Estimates, from a fitted model

Columns: ML-estimated fundamental gap [eV]; ML-estimated bulk modulus [GPa]; ML-estimated formation enthalpy [eV atom⁻¹]; ML-estimated heat conductivity [W/m·K]
GaTe0.79Se0.21 | 1.5, 34.8, -0.59, 4.94
SrTi₀.₉₈Fe₀.₀₂O₃ | 3.1, 174, -3.45, 9.2
CsCa₂V₃O₁₀ | 2.8, 42.6, -2.75, 1.77
MgZn6O8 | 3.4, 140, -1.95, 14.9
orthorhombic Ag₅PS₄ (#36) | 1.9, 46.7, -0.19, 0.316
hexagonal Ni₂SbN₃ (#186) | 1.2, 156, 0.20, 14.1
BaDy2Al8Si3O22 | 7.2, 161, -3.50, 2.88
tetragonal YbV₂Se₈Bi (#141) | 0.40, 44.7, -0.80, 0.82
Cu4SiSe4 | 1.7, 68, -0.35, 0.86
monoclinic Na₄Mg(SnSe₃)₂ (#5) | 2.0, 28.3, -1.01, 0.68
AgH₃S₂O₆ | 4.3, 21.9, -1.01, 1.09
SrNa₇PC₂O₈ | 4.5, 48.1, -2.00, 1.56
scandium orthotantalate | 5.1, 195, -3.52, 5.1
Se₂P₂O₉ | 4.9, 43.3, -1.67, 4.00
Mg₀.₁Cd₀.₉SiP₂ | 2.2, 85, -0.30, 9.8
Sr₃TiVO₆.₆₅Cl₀.₃₅ | 1.2, 119, -3.19, 1.83
BePRb | 2.0, 37.8, -0.55, 6.9
Tl₃Sb₀.₁La₁.₉Cl₉ | 4.6, 25.7, -1.98, 0.54
triclinic SbBr₃Cl₈ (#2) | 2.1, 8.4, -0.48, 0.96
GdFe₀.₈Cr₀.₂O₃ | 2.1, 183, -2.87, 3.45
NaAgCrSe₃ | 0.8, 41.9, -0.68, 0.59
Li3In0.75Ga0.25Se3 | 2.8, 32.6, -1.16, 1.88
Pr₂CoCuO₆ | 0.60, 156, -2.43, 3.05
K2Ta0.97Nb0.03Cl6 | 1.5, 14.2, -1.94, 0.75
LiGa₀.₉Al₀.₁Se₂ | 3.3, 42.7, -1.07, 3.89
Sn₀.₀₁Ge₀.₉₉Se₂ | 2.3, 19.0, -0.34, 2.40
CaMg₂InN₃ | 2.3, 107, -0.75, 5.5
OsH₄S₄ | 1.7, 13.9, -0.22, 2.85
Sm₄GaBiS₉ | 2.0, 66, -1.75, 0.74
Ba₃S₂Se | 3.5, 44.8, -2.39, 3.46
orthorhombic POCl (#59) | 5.0, 10.1, -1.24, 3.83
Cs₀.₂₅Rb₀.₇₅Cd₄Ga₅S₁₂ | 3.0, 37.3, -0.93, 1.43